Surrogate-model predictions

monoclinic HfO2, nearest-neighbor O_i–Ba_Hf pair by surrogate HSE06 hybrid DFT (remark: shallow levels aren't counted) → trap level Et − Ev (0/2−) 1.88 eV
monoclinic ZrO2, nearest-neighbor Cu_i–K_Zr pair by ML-HSE06 hybrid DFT → association energy (energy cost of separating the pair) for K_Zr^- + Cu_i^2+ → (K_Zr–Cu_i)^+ 0.67 eV
4H-SiC (P63mc), nearest-neighbor S_Si–B_C pair by surrogate HSE06 hybrid DFT (remark: shallow levels aren't counted) → trap depth Ec − Et (0/−) 0.23 eV
θ-Al2O3, cobalt interstitial migration, q = +3 by estimated HSE06 hybrid DFT → migration barrier 0.87 eV